Learned estimates of DFT results for materials that may not exist.

ML-DFT-r2SCAN run on Nb6Mo5Cu [Immm] finished: unscreened Drude plasma energy = 4.72 eV